Estimated by a model fitted to DFT

Q: What does ML-estimated HSE06 give for the Mn_i defect with Mg on the Si sublattice as its nearest neighbour in beta-Si3N4 (remark: shallow levels aren't counted)?
A: The energy of the -1/-2 transition below the conduction band bottom is 1.24 eV.

Task: estimate the surrogate HSE06 result for an aluminum atom at an interstitial site paired with interstitial lithium in theta-Al2O3 (remark: shallow levels aren't counted).
Answer: distance of the +4/+2 level below the conduction band 2.7 eV

Task: estimate the ML-estimated HSE06 result for Sc substituting for Mg adjacent to Y occupying one Mg site in B1 MgO (remark: shallow levels aren't counted).
Answer: transition level below conduction band (+2/+1) 0.91 eV

Task: estimate the ML-estimated HSE06 result for substitutional Ga on the Ge site adjacent to Zn substituting for Ge in germanium (remark: shallow levels aren't counted).
Answer: distance of the -2/-3 level below the conduction band 0.25 eV

Task: estimate the ML-HSE06 result for F on O's site next to Te on O's site in hafnon, HfSiO4 (remark: shallow levels aren't counted).
Answer: ε(+1/-1) measured down from the conduction band edge 2.06 eV

Task: estimate the ML-estimated HSE06 result for the Sr_W-H_i pair in tungstenite (WS2) (space group P63/mmc) (remark: shallow levels aren't counted).
Answer: +1/0 thermodynamic level below the CBM 1.47 eV

Q: What does ML-predicted HSE06 give for the V_C-Cl_i pair in 4H-SiC (remark: shallow levels aren't counted)?
A: The transition level below conduction band (+2/+1) is 2.22 eV.

Q: What does estimated HSE06 give for N replacing a P atom paired with an In vacancy in zinc-blende InP (remark: shallow levels aren't counted)?
A: The charge transition level (0/-1) below the conduction band minimum is 0.96 eV.

Task: estimate the surrogate HSE06 result for the nearest-neighbour configuration of one Zr atom in place of a host Ga atom and an interstitial C atom in monoclinic Ga2O3 (remark: shallow levels aren't counted).
Answer: +3/+2 level below the conduction band minimum 2.22 eV

Q: What does ML-estimated HSE06 give for Zr substituting for In paired with As occupying one O site at nearest-neighbour distance in bixbyite In2O3 (space group Ia-3) (remark: shallow levels aren't counted)?
A: The +2/0 thermodynamic level below the CBM is 0.97 eV.

Q: What does estimated HSE06 give for a complex of a K_Ga substitution and interstitial Na in zinc-blende GaAs (space group F-43m) (remark: shallow levels aren't counted)?
A: The energy of the 0/-1 transition below the conduction band bottom is 1.08 eV.

Task: estimate the estimated HSE06 result for Ag on Si's site next to Se on Si's site in c-Si (remark: shallow levels aren't counted).
Answer: CBM-referenced depth of ε(0/-1) 0.18 eV

Task: estimate the estimated HSE06 result for the 1NN complex of an extra Be atom between lattice sites with In at a site normally held by Hf in monoclinic HfO2 (remark: shallow levels aren't counted).
Answer: CBM-referenced depth of ε(-2/-3) 0.06 eV

Q: What does ML-HSE06 give for substitutional Te on the As sublattice beside Mn on the Al site in zinc-blende AlAs (space group F-43m) (remark: shallow levels aren't counted)?
A: The transition level below conduction band (+1/0) is 1.56 eV.

Q: What does surrogate HSE06 give for a nearest-neighbor pair of Te on the O site and Al on the Zn site in InGaZnO4 (space group P2/m) (an ordered alloy) (remark: shallow levels aren't counted)?
A: The +3/+1 level below the conduction band minimum is 2.23 eV.

Task: estimate the surrogate HSE06 result for Si at a site normally held by Ga next to a single P atom replacing Ga in wurtzite GaN (remark: shallow levels aren't counted).
Answer: +3/+1 level below the conduction band minimum 0.82 eV